Predictions of a model fitted to DFT for known or invented materials (not simulated directly).

As43Al7Se38Te12 glass; an ML model of a learned potential; mass density (ρ): 4.46 g/cm^3
31.6Al2O3–40.8SiO2–27.6SrO glass (mol%); an ML model of a learned potential; mass density (ρ): 3.03 g/cm^3
Ge13Sb16Te39Se32 glass; an ML model of a learned potential; mass density (ρ): 5.13 g/cm^3
Si0.53La0.3Al0.17O0.957N0.538 glass; an ML model of a learned potential; mass density (ρ): 4.12 g/cm^3
As25Si27Ga48 glass; an ML model of a learned potential; mass density (ρ): 4.45 g/cm^3
Al0.61Si0.39O1.15N0.363 glass; an ML model of a learned potential; mass density (ρ): 2.80 g/cm^3
amorphous As93Ta7 oxynitride with 40% N; an ML model of a learned potential; mass density (ρ): 4.38 g/cm^3
amorphous As57Sr43 oxide; an ML model of a learned potential; mass density (ρ): 4.12 g/cm^3
amorphous Sb53La47 oxynitride with 32% N; an ML model of a learned potential; mass density (ρ): 5.56 g/cm^3
Sb62Se29Te9 glass; an ML model of a learned potential; mass density (ρ): 5.81 g/cm^3
amorphous S60La40 oxide; an ML model of a learned potential; mass density (ρ): 4.15 g/cm^3
amorphous S76La24 oxide; an ML model of a learned potential; mass density (ρ): 3.54 g/cm^3
98SiO2–2Sc2O3 glass (mol%); an ML model of a learned potential; mass density (ρ): 2.21 g/cm^3
Ga0.58Mg0.42O0.922N0.245 glass; an ML model of a learned potential; mass density (ρ): 3.78 g/cm^3
Si21Sb12S67 glass; an ML model of a learned potential; mass density (ρ): 2.30 g/cm^3
Ge32As28S36Se4 glass; an ML model of a learned potential; mass density (ρ): 3.77 g/cm^3
32.8Al2O3–50.7SiO2–16.4Ta2O5 glass (mol%); an ML model of a learned potential; mass density (ρ): 3.70 g/cm^3
amorphous Sc47Si44La9 oxynitride with 24% N; an ML model of a learned potential; mass density (ρ): 3.64 g/cm^3
58SiO2–42MgO glass (mol%); an ML model of a learned potential; mass density (ρ): 2.52 g/cm^3
91.3MgO–8.7La2O3 glass (mol%); an ML model of a learned potential; mass density (ρ): 3.76 g/cm^3
58.3MgO–37.5SiO2–2.6Al2O3–1.6La2O3 glass (mol%); an ML model of a learned potential; mass density (ρ): 2.90 g/cm^3
Ge16Sb10Te68Ga6 glass; an ML model of a learned potential; mass density (ρ): 5.52 g/cm^3
Sb23Ge9Te68 glass; an ML model of a learned potential; mass density (ρ): 5.89 g/cm^3
Si10Sb7Te83 glass; an ML model of a learned potential; mass density (ρ): 5.44 g/cm^3
amorphous Si53Al38Ta9 oxide; an ML model of a learned potential; mass density (ρ): 2.87 g/cm^3
Si0.75Al0.25O0.938N0.625 glass; an ML model of a learned potential; mass density (ρ): 2.72 g/cm^3
amorphous Si71La29 oxynitride with 33% N; an ML model of a learned potential; mass density (ρ): 3.94 g/cm^3
a-Si17Y14.3Al6.4O56.7N5.6; an ML model of a learned potential; mass density (ρ): 3.66 g/cm^3
As24Si16Ge15S45 glass; an ML model of a learned potential; mass density (ρ): 2.82 g/cm^3
Sb27Ge17Si8Te41Se7 glass; an ML model of a learned potential; mass density (ρ): 5.33 g/cm^3
Sb54S46 glass; an ML model of a learned potential; mass density (ρ): 4.62 g/cm^3
amorphous Ge27As27S46; an ML model of a learned potential; mass density (ρ): 3.38 g/cm^3